# Output of a DFT surrogate for materials that may not exist (not simulated directly)

ML-r²SCAN run on InBaF6 (P2/c) finished: electron effective mass = 22.7 m_e
ML-r²SCAN run on crystalline Ag3Pt on amorphous HfO2 with 4.5 O/nm² between them (remark: a learned potential made the glass) finished: unrelaxed work of separation = 2.62 J/m²
ML-r2SCAN with HSE06 band edges run on cadmium thiogallate (CdGa2S4) (Fd-3m), antisite sulfur on the gallium sublattice (remark: further charges may be stable) finished: transition level above valence band (0/-1) = 1.62 eV
ML-r²SCAN run on RhPdIr2Ca2 (Fmmm) finished: plasma frequency = 4.00 eV